Surrogate-model predictions

[estimated r2SCAN+rVV10] Fm-3m Ca(100) on P6222 NbSi2(10-10): work of separation W_sep = 2.24 J/m2
[estimated r2SCAN+rVV10] Mo2N(101) [I41/amd] covered by RuO2(100) [P42/mnm]: work of separation W_sep = 5.1 J/m2
[estimated r2SCAN+rVV10] Rb2O(100) [Fm-3m] covered by ZnF2(100) [P42/mnm]: work of separation W_sep = 0.62 J/m2
[estimated r2SCAN+rVV10] P-3m1 Ba3MgNb2O9(10-12) on P-4m2 InGaP2(100) [zincblende (110)]: work of separation W_sep = 0.84 J/m2
[estimated r2SCAN+rVV10] TaSe3(001) [P21/m] covered by W(110) [Im-3m]: work of separation W_sep = 2.36 J/m2
[estimated r2SCAN+rVV10] Fddd TiSi2(111) on Pnma CaH2(011) (remark: this method failed a lab check: work of separation): work of separation W_sep = 1.28 J/m2
[estimated r2SCAN+rVV10] Cd2GeAs4(001) [Pnma] covered by HfSi(210) [Pnma] (remark: this method failed a lab check: work of separation): work of separation W_sep = 1.29 J/m2
[estimated r2SCAN+rVV10] MoP(10-10) [P-6m2] covered by Nb3B2(110) [P4/mbm]: work of separation W_sep = 4.56 J/m2
[estimated r2SCAN+rVV10] ZrH2(112) [I4/mmm] covered by Er(10-10) [P63/mmc]: work of separation W_sep = 2.33 J/m2
[estimated r2SCAN+rVV10] Fm-3m BaS(100) on I-42d CuBS2(101): work of separation W_sep = 0.97 J/m2
[estimated r2SCAN+rVV10] Rb2PtC2(10-10) [P-3m1] covered by BaAg5(11-21) [P6/mmm] (remark: this method failed a lab check: work of separation): work of separation W_sep = 0.55 J/m2
[estimated r2SCAN+rVV10] OsP2(010) [Pnnm] covered by K2UO4(001) [I4/mmm]: work of separation W_sep = 0.34 J/m2
[estimated r2SCAN+rVV10] NiAl(110)/TiSi-terminated Ti5Si3(0001) (remark: this method has passed no lab check, and failed one on pairs that react): work of separation W_sep = 2.8 J/m2
[estimated r2SCAN+rVV10] In4Se3(010) [Pnnm] covered by Pt2Si3(10-10) [P63/mmc] (remark: this method failed a lab check: work of separation): work of separation W_sep = 0.62 J/m2
[estimated r2SCAN+rVV10] R-3c GaF3(0001) on P-3m1 HfS2(0001): work of separation W_sep = 0.16 J/m2
[estimated r2SCAN+rVV10] Cmcm Fe3Al2Si4(001) on Pm-3m TiRe(110): work of separation W_sep = 4.71 J/m2